crystal & symmetry & system & method & remark & ionization energy [eV] \\
\hline
(1 0 -1) monoclinic LaGa8Sb5As8 surface & P2 & - & ML-r2SCAN & - & 4.71 \\
(1 1 0) monoclinic SbS surface & C2/c & - & ML-r2SCAN & - & 5.26 \\
(0 0 1) monoclinic TmWO4Br surface & C2/m & - & ML-r2SCAN & 4f levels left out & 7.93 \\
(0 0 1) triclinic C7H7NO3 surface & P-1 & - & ML-r²SCAN+rVV10 & - & 5.68 \\
(1 0 1) orthorhombic BaAgZrF7 surface & Pnma & - & ML-r²SCAN+D4 & - & 6.22 \\
orthorhombic Na2ZrO3 (sodium zirconate) & Fddd & (1 0 0) surface plane & ML-r2SCAN & - & 4.94 \\
monoclinic Ni3V2O8 (nickel orthovanadate) & P21/c & (1 0 0) surface plane & ML-r2SCAN & - & 7.29 \\
(1 2 1) tetragonal LiAgAl2S4 surface & I-4 & - & ML-r2SCAN & - & 5.94 \\
(10-10) hexagonal DyGa3C3 surface & P63/mmc & - & ML-r²SCAN+rVV10 & 4f levels left out & 3.97 \\
(1 1 0) orthorhombic Y3GaO6 surface & Cmc21 & - & ML-PBEsol & - & 5.50 \\
Bi2GeS4 & R-3m & (0001) surface & ML-r²SCAN+rVV10 & - & 6.32 \\
(1 1 -2) monoclinic BaSn(TaO4)2 surface & C2/m & - & ML-r2SCAN & - & 7.10 \\
CaFe3O8 & C2/m & (101) surface & ML-r²SCAN+U & - & 6.60 \\
(1 -1 0) triclinic NaTl3MoSe4 surface & P-1 & - & ML-r2SCAN & - & 4.21 \\
(0001) hexagonal RbTaO2 surface & P63/mmc & - & ML-r2SCAN & - & 2.47 \\
(1 0 0) monoclinic C8H6AgN3 surface & P21/c & - & ML-r²SCAN+rVV10 & - & 5.02 \\
(1 0 1) orthorhombic Al2Si2SnO9 surface & Pnma & - & ML-r2SCAN & - & 7.68 \\
tetragonal HfO2 (hafnia) & P42/mnm & (1 1 0) surface plane & ML-r²SCAN+U & - & 7.59 \\
hexagonal CaTe (calcium telluride) & P63/mmc & (10-10) surface plane & ML-r²SCAN+rVV10 & - & 5.20 \\
rhombohedral PbI2 (lead(II) iodide) & R-3m & (11-20) surface plane & ML-r²SCAN+D4 & - & 6.28 \\
(0 1 0) orthorhombic InPd2I5 surface & Cmcm & - & ML-r2SCAN & - & 5.66 \\
CaFeO2 & C2/m & (10-1) surface & ML-r2SCAN & - & 2.70 \\
(10-10) hexagonal RbAl2GeAs surface & P63mc & - & ML-r²SCAN+rVV10 & - & 3.09 \\
LiHg2YTe4 & P2/m & (100) surface & ML-r²SCAN+rVV10 & - & 5.27 \\
(0 1 0) orthorhombic ZnAl6GeP8 surface & Pmn21 & - & ML-r2SCAN & - & 5.73 \\
(2 1 0) tetragonal MgSi2Ag2SeS5 surface & P-4m2 & - & ML-r2SCAN & - & 5.70 \\
(0 1 1) monoclinic ordered CaTe0.5Se1.5 surface & P21/c & - & ML-r2SCAN & - & 4.94 \\
(0 1 0) orthorhombic AcCl2Br surface & Cmc21 & - & ML-r²SCAN+rVV10 & - & 7.73 \\
(1 1 0) cubic Ca2Sb7At surface & P213 & - & ML-r2SCAN & - & 4.73 \\
(1 1 0) cubic Ba2RhPaO6 surface & Fm-3m & - & ML-r²SCAN+rVV10 & - & 4.59 \\
(1 1 0) tetragonal AuGaS2 surface & I-42d & - & ML-r2SCAN & - & 5.84 \\
(10-10) trigonal MgZn2O3 surface & P-3m1 & - & ML-r2SCAN & - & 6.28 \\